Predictions of a model fitted to DFT for known or invented materials (not first-principles results):

[ML-r2SCAN meta-GGA] Al3PtNi4Y2 (P-4m2): imaginary dielectric function ε2 (interband only) at 1.25 eV = 25.2
[ML-r2SCAN meta-GGA] ScInCr2S6 (R3): ΔE to next CB (same spin) = 0.14 eV
[ML-r2SCAN+rVV10 with HSE06 band edges] Ia-3d Y3Al5O12(110) on Fd-3m C(110), fit 2: conduction band step from C to Y3Al5O12 = -1.02 eV
[ML-r2SCAN meta-GGA] cesium hexafluorotitanate (Cs2TiF6) (P-3m1): vibrational Helmholtz free energy at 1000 K = -370 meV/atom
[ML-r2SCAN meta-GGA] GaLiSi (P4/nmm): modulus of elasticity in tension = 90 GPa
[ML-r2SCAN+rVV10] Ni(111) on TaN-ended Ta2N(−12−11) (ε-Fe2N structure): metal–substrate distance = 2.01 Å
[ML-r2SCAN meta-GGA] S2O4(P2O7) (Pnma): predicted band gap volume deformation potential = -1.49 eV
[ML-r2SCAN meta-GGA] CuPt2Mo (P4/mmm): intensity reflection coefficient at 650 nm = 62.3 %